Estimates for ideal, clean interfaces

When Pm-3m FeRh(111) on Fd-3m YNi2(100) is calculated with surrogate r2SCAN+rVV10, the work of separation (WoS) is 3.84 J/m2. When YPO<sub>4</sub>(110) [I4<sub>1</sub>/amd] covered by FeAl<sub>3</sub>Si<sub>2</sub>(100) [Pbcn] is calculated with surrogate r2SCAN+rVV10 (remark: this method failed a lab check: work of separation), the work of separation (WoS) is 0.91 J/m2.